Machine-learning estimates, not calculations

Crystal  Symmetry  System  Method  Remark  Result
m-HfO2  -  Ba on Hf's site next to a vacancy of Hf  surrogate HSE06  shallow levels aren't counted  location of ε(0/-2) above the valence band edge 1.79 eV
Ga2O3  C2/m  niobium migration by the interstitial mechanism, β-phase, charge +3  ML-predicted r2SCAN  -  kinetic barrier to long-range diffusion 1.32 eV
Hf0.5Zr0.5O2 in hafnia's polar orthorhombic form, with Hf and Zr in alternate (001) planes  -  Li_Hf-N_i pair  estimated HSE06  -  binding energy (attraction positive) for Li_Hf(-1) + N_i(+2) → Li_Hf–N_i(+1) 2.97 eV
zinc-blende InP  -  Cu_In-N_P complex  ML-estimated HSE06  -  binding energy with the Fermi level at mid-gap 0.06 eV
SiC  P63mc  interstitially diffusing Co, q = -1, 4H  ML-estimated r2SCAN  -  migration barrier 1.86 eV
cubic Y2O3  -  Hf_Y-Cl_i complex  ML-estimated HSE06  shallow levels aren't counted  0/-1 thermodynamic level (from VBM) 5.3 eV
rutile GeO2  -  Zr at a Ge site beside a C_O substitution  surrogate HSE06  -  binding energy of the complex formed via C_O(+6) + Zr_Ge(0) → C_O–Zr_Ge(+6) 0.24 eV
wurtzite AlN  P63mc  single Mn interstitial adjacent to substitutional Y on the Al site  ML-predicted HSE06  -  energy lowering upon pairing, Y_Al(0) + Mn_i(+3) → Y_Al–Mn_i(+3) 0.32 eV
diamond cubic Si  -  Pd_Si-Pt_Si pair  estimated HSE06  shallow levels aren't counted  +1/0 level relative to the VBM 0.27 eV
wurtzite GaN  P63mc  complex of an extra Ga atom between lattice sites and one Ga atom in place of a host N atom at nearest-neighbour separation  surrogate HSE06  shallow levels aren't counted  transition level above valence band (+5/+3) 0.12 eV
SiGe, ordered as zinc blende (the real alloy is random)  -  extra Be atom between lattice sites paired with Ni at an interstitial site at nearest-neighbour distance  ML-estimated HSE06  -  binding energy of the neutral pair 0.41 eV
ZrO2  P21/c  interstitial Te atom in the +2 charge state, monoclinic  ML-predicted r2SCAN  -  energy barrier for diffusion (excluding formation) 2.34 eV
Si3N4  P63/m  diffusing Sb interstitials carrying total charge +1, β-phase  surrogate HSE06  -  energy barrier for diffusion (excluding formation) 0.1 eV
alpha-quartz SiO2  P3221  complex of an extra, interstitial iron atom and interstitial sodium  ML-estimated HSE06  shallow levels aren't counted  thermodynamic +2/+1 level above the valence band 3.12 eV
α-Al2O3  -  one Hf atom in place of a host Al atom directly beside Fe at a site normally held by Al  estimated HSE06  shallow levels aren't counted  transition level above valence band (-2/-3) 7.88 eV
hafnon (HfSiO4)  -  P on the O sublattice paired with Na occupying one Si site at nearest-neighbour distance  surrogate HSE06  -  binding energy of the complex formed via Na_Si(-3) + P_O(-1) → Na_Si–P_O(-4) -1.18 eV